Q: What does ML-r²SCAN+rVV10 give for the (10-1) face of monoclinic Nb4P3N (C2/m, monoclinic)?
A: The surface energy σ is 1.69 J/m^2.

Task: estimate the ML-r²SCAN+U result for triclinic CoFeP2O7 (P-1, triclinic) (remark: without LO-TO splitting).
Answer: highest phonon wavenumber at q = 0 (without LO–TO splitting) 1165 cm-1